Machine-learning estimates, not calculations

| Crystal | Functional | Work of separation per unit area [J m⁻²] |
|---|---|---|
| Os(10-10)/PdGe(111) stack | ML-estimated r²SCAN+rVV10 | 3.95 |